Q: What does ML-DFT (r2SCAN) give for Pd<sub>3</sub>Sb<sub>2</sub>Te<sub>2</sub> (R-3m, No. 166)?
A: The ħω_p (r²SCAN) is 4.35 eV.